Learned estimates of DFT results for real and hypothetical materials (not calculations).

With ML-r2SCAN, we obtain for Y2RhGa6 intermetallic (space group P-3m1) a plasma frequency of 4.2 eV.
Calculations on LaRuSn2 intermetallic (space group Cmcm) with ML-r2SCAN yield a plasma frequency of 3.4 eV.
With ML-r2SCAN, we obtain for Ca15Eu6Ni5Pt3 intermetallic (space group P-43m) a plasma frequency of 1.3 eV.
Calculations on Hf2Zn3 intermetallic (space group Fdd2) with ML-r2SCAN yield a plasma frequency of 3.1 eV.
With ML-r2SCAN, we obtain for ZrZn2Sn intermetallic (space group P4/mmm) a plasma frequency of 5.6 eV.
With ML-r2SCAN, we obtain for Ba9Mg2In6Cu intermetallic (space group P4/mmm) a plasma frequency of 3.3 eV.
Calculations on Hf2ZnGa intermetallic (space group Pma2) with ML-r2SCAN yield a plasma frequency of 4.4 eV.
With ML-r2SCAN, we obtain for LiCa3TlAg8Au (space group Pmmm) a plasma frequency of 4.9 eV.
With ML-r2SCAN, we obtain for TiTaMo (space group C2/m) a plasma energy in r2SCAN of 4.2 eV.
Calculations on Ba3Rh2Zn intermetallic (space group P2_1/c) with ML-r2SCAN yield a plasma frequency of 1.6 eV.
Calculations on Mo4Co3 intermetallic (space group P6/mmm) with ML-r2SCAN yield a plasma frequency of 3.9 eV.
Calculations on MoPd3 intermetallic (space group R-3m) with ML-r2SCAN yield a plasma frequency of 6.6 eV.